RbTl₂MoCl₈ [P2/m, No. 10]
functional: ML-r2SCAN+U+rVV10 shifted to the HSE06 gap
refractive-index anisotropy at 589 nm: 0.66